{"formula": "Rb5Li3Al6TiBr30", "sg": "Cm", "xc": "ML-r²SCAN", "magnetic moment [μB/atom]": 0.000}
{"formula": "Zr13Ga3B20", "sg": "P-6m2", "xc": "ML-r²SCAN", "magnetic moment [μB/atom]": 0.000}
{"formula": "Rb2Sc9Te12", "sg": "P-31m", "xc": "ML-r²SCAN", "magnetic moment [μB/atom]": 0.000}
{"formula": "Sc3Ni", "sg": "Pnma", "xc": "ML-r²SCAN", "magnetic moment [μB/atom]": 0.065}